1. USrO4 in R-3m: ML-r2SCAN meta-GGA wavenumber of the highest-lying longitudinal polar phonon 722 cm^-1
2. Sn2Ge2Te2Se3O3 in R32: ML-r2SCAN+rVV10 and r2SCAN wavenumber of the highest-lying longitudinal polar phonon 830 cm^-1
3. ScAgGeSe3 in Fmm2: ML-r2SCAN and r2SCAN+rVV10 wavenumber of the highest-lying longitudinal polar phonon 274 cm^-1
4. Pb3ZnN3H4Br in P-1: ML-r2SCAN+rVV10 and r2SCAN wavenumber of the highest-lying longitudinal polar phonon 3428 cm^-1
5. Hf2Tm2O7 in Fd-3m: ML-r2SCAN meta-GGA wavenumber of the highest-lying longitudinal polar phonon 727 cm^-1
6. Gd(OH)2Cl in P21/m: ML-r2SCAN and r2SCAN+rVV10 wavenumber of the highest-lying longitudinal polar phonon 3768 cm^-1
7. RuAlO4 in P2_1/c: ML-r2SCAN and PBEsol+U wavenumber of the highest-lying longitudinal polar phonon 791 cm^-1
8. ScCl3 in R-3: ML-r2SCAN+rVV10 and r2SCAN wavenumber of the highest-lying longitudinal polar phonon 385 cm^-1
9. SnIn2CdSb4 in I-42m: ML-r2SCAN and r2SCAN+rVV10 wavenumber of the highest-lying longitudinal polar phonon 189 cm^-1
10. AlGaCs2Te4 in I-42m: ML-r2SCAN+rVV10 and r2SCAN wavenumber of the highest-lying longitudinal polar phonon 318 cm^-1
11. FrS2AtO8 in C2/m: ML-r2SCAN and HSE06 wavenumber of the highest-lying longitudinal polar phonon 1310 cm^-1
12. Ga2Be8Te2Se9 in Pccn: ML-r2SCAN+rVV10 and r2SCAN wavenumber of the highest-lying longitudinal polar phonon 591 cm^-1
13. Nb3KO8 in C2/c: ML-r2SCAN meta-GGA wavenumber of the highest-lying longitudinal polar phonon 944 cm^-1
14. NbGdO4 in P2_1/c: ML-r2SCAN+U and HSE06 wavenumber of the highest-lying longitudinal polar phonon 839 cm^-1
15. FeYEu2O4 in P-3m1: ML-r2SCAN meta-GGA wavenumber of the highest-lying longitudinal polar phonon 614 cm^-1
16. Hf3Na12K2B6Se22 in C2: ML-r2SCAN and r2SCAN+rVV10 wavenumber of the highest-lying longitudinal polar phonon 749 cm^-1
17. C10H6CuN4MgS4 in P4_2/mmc: ML-r2SCAN+U+rVV10 and HSE06 wavenumber of the highest-lying longitudinal polar phonon 3214 cm^-1
18. ZnYCsTe3 in Cmcm: ML-r2SCAN+rVV10 and r2SCAN wavenumber of the highest-lying longitudinal polar phonon 205 cm^-1
19. α-CrCdO4: ML-r2SCAN meta-GGA wavenumber of the highest-lying longitudinal polar phonon 1015 cm^-1
20. BaMo2F8 in Immm: ML-r2SCAN+U and HSE06 wavenumber of the highest-lying longitudinal polar phonon 618 cm^-1
21. Nb2Y3La3S14 in C222_1: ML-r2SCAN meta-GGA wavenumber of the highest-lying longitudinal polar phonon 408 cm^-1
22. Lu3Y5S12 in P1: ML-r2SCAN meta-GGA wavenumber of the highest-lying longitudinal polar phonon 358 cm^-1
23. Ag2GaZn2BSe6 in P1: ML-r2SCAN meta-GGA wavenumber of the highest-lying longitudinal polar phonon 574 cm^-1
24. SnTiO4 in Fm-3: ML-r2SCAN+U and HSE06 wavenumber of the highest-lying longitudinal polar phonon 771 cm^-1